ML estimates

When the LaInO3/YLuO3 heterojunction, strained to KTa0.25Nb0.75O3 (001) is calculated with an ML model of a dielectric-dependent hybrid+SOC (remark: this method failed a lab check), the electron barrier from the first layer into the second is 1.7 eV.